Machine-learning estimates for possibly hypothetical materials (not first-principles results):

Compound	Method	Remark	Unrelaxed work of separation [J/m²]
interface between MgTi and HfO$_{2}$, with 2 interfacial O atoms per nm²	ML-r²SCAN	a learned potential made the glass	3.10
interface between IrV and SiO$_{2}$	ML-r²SCAN	a learned potential made the glass	1.58
interface between NiGa and ZrO$_{2}$	ML-r²SCAN	a learned potential made the glass	0.95
interface between Pd$_{3}$Mn and HfO$_{2}$	ML-r²SCAN	a learned potential made the glass	1.34
interface between crystalline W$_{3}$Zn and HfO$_{2}$, with 2 interfacial O atoms per nm²	ML-r²SCAN	a learned potential made the glass	3.03
interface between crystalline Mo$_{3}$ScN$_{4}$ and ZrO$_{2}$	ML-r²SCAN	a learned potential made the glass	2.30
interface between crystalline RuWC$_{2}$ and ZrO$_{2}$	ML-r²SCAN	a learned potential made the glass	1.48
Ru3Ca on amorphous SiO2	ML-r²SCAN	a learned potential made the glass	1.84
interface between In$_{3}$Au and HfO$_{2}$	ML-r²SCAN	a learned potential made the glass	0.53
interface between AuCa and ZrO$_{2}$, with 2 interfacial O atoms per nm²	ML-r²SCAN	a learned potential made the glass	2.92
interface between crystalline Ga and Al$_{2}$O$_{3}$, with 7 interfacial O atoms per nm²	ML-r²SCAN	a learned potential made the glass	2.65
interface between crystalline Ti$_{3}$AlC$_{4}$ and HfO$_{2}$	ML-r²SCAN	a learned potential made the glass	3.55
interface between Ta$_{3}$Ru and ZrO$_{2}$, with 7 interfacial O atoms per nm²	ML-r²SCAN	a learned potential made the glass	3.18
interface between crystalline Ta$_{3}$MoN$_{4}$ and Al$_{2}$O$_{3}$	ML-r²SCAN	a learned potential made the glass	1.06
interface between Ru$_{3}$Ga and SiO$_{2}$	ML-r²SCAN	a learned potential made the glass	0.48
interface between crystalline ScCa and HfO$_{2}$	ML-r²SCAN	a learned potential made the glass	3.69
interface between Os$_{3}$Nb and Al$_{2}$O$_{3}$	ML-r²SCAN	a learned potential made the glass	2.32
interface between crystalline Y$_{3}$WC$_{4}$ and HfSiO$_{4}$	ML-r²SCAN	a learned potential made the glass	2.58
interface between Pb$_{3}$W and Al$_{2}$O$_{3}$, with 2 interfacial O atoms per nm²	ML-r²SCAN	a learned potential made the glass	1.05
interface between crystalline NbTiC$_{2}$ and HfO$_{2}$, with 7 interfacial O atoms per nm²	ML-r²SCAN	a learned potential made the glass	2.87
largely disordered Zr3Ca on amorphous ZrO2	ML-r²SCAN	a learned potential made the glass	4.46
Ca3Ru on amorphous Al2O3	ML-r²SCAN	a learned potential made the glass	2.49
interface between crystalline Ti$_{3}$TaN$_{4}$ and HfO$_{2}$, with 4.5 interfacial O atoms per nm²	ML-r²SCAN	a learned potential made the glass	4.66
largely disordered Hf3Pt on amorphous SiO2	ML-r²SCAN	a learned potential made the glass	3.41